Estimates, from a fitted model

For each compound: ML-estimated Debye temperature [K]; ML-estimated formation enthalpy [eV per atom]; ML-estimated melting point [K]; ML-estimated thermal conductivity [W m⁻¹ K⁻¹]; ML-estimated compression modulus [GPa]
Gd3SnO3: 291 -2.9 1950 3.64 91
BiZnRb: 159 -0.35 894 1.87 25.0
InH<sub>4</sub>C<sub>6</sub>O<sub>2</sub>F<sub>3</sub>: 250 -0.8 492 1.62 14.3
gadolinium tungstate: 295 -2.7 1508 2.34 73
Co<sub>3</sub>As<sub>2</sub> (C2/c): 347 -0.24 1275 4.23 146
Eu<sub>3</sub>KF<sub>10</sub> (Fm-3m): 302 -3.9 1261 2.38 64
Fe<sub>0.88</sub>Co<sub>0.12</sub>Si<sub>2</sub>: 721 -0.33 1535 11.0 170
Os<sub>2</sub>Yb: 228 -0.23 2286 10.3 215
SeAlC0.2Ge0.8: 277 -0.65 1306 5.6 43.2
RuTaTb: 236 -0.33 1906 19.1 147
Ca3Ni4Ge4: 337 -0.56 1311 21.3 82
CoH<sub>6</sub>N<sub>4</sub>F<sub>7</sub>: 312 -1.1 385 1.59 19.3
Sn<sub>6</sub>V<sub>6</sub>La (P6/mmm): 388 -0.29 1652 3.09 115
As<sub>3</sub>Ba<sub>2</sub>Hf<sub>2</sub>In<sub>4</sub>N<sub>5</sub>: 270 -0.77 1568 2.77 78
Mn<sub>3</sub>Ge<sub>2</sub>S<sub>6</sub>: 270 -0.76 1207 2.38 45.3
Os<sub>2</sub>Sc<sub>2</sub>O<sub>7</sub>: 495 -2.4 1923 5.4 215
Sr3Al5P7: 400 -1.0 1802 4.36 66
TcRuRhSi: 392 -0.46 1903 15.7 271
V<sub>0.83</sub>Ta<sub>0.17</sub>: 318 -0.06 2036 18.2 168
Ni<sub>2</sub>BaSb<sub>2</sub>: 207 -0.61 1369 15.3 56
CaB<sub>2</sub>Si: 683 -0.40 1856 21.9 103
Sr<sub>2</sub>CuTe<sub>0.79</sub>W<sub>0.21</sub>O<sub>6</sub>: 396 -2.2 1743 2.48 130
Nb<sub>2</sub>Ti<sub>2</sub>Na<sub>2</sub>O: 311 -0.71 1404 6.3 80
Mo<sub>0.95</sub>Cu<sub>0.05</sub> (Im-3m): 431 0.04 2524 72 262
HgP: 176 -0.02 721 2.32 43.8
Ni<sub>3</sub>LiF<sub>7</sub>: 471 -2.4 1344 3.88 85
Fe<sub>0.98</sub>Ni<sub>0.02</sub>: 459 0.01 1715 73 157
Ni<sub>5</sub>CaP<sub>3</sub>: 426 -0.76 1547 11.1 153
Ga<sub>2</sub>Rh<sub>6</sub>Sm<sub>3</sub>: 269 -0.77 1598 15.5 131
Mo2AgC: 367 0.07 1765 25.7 201
Sr<sub>5</sub>Pb<sub>3</sub>Fe: 168 -0.48 1273 0.74 33.4
CoAl<sub>2</sub>: 578 -0.40 1435 32.0 131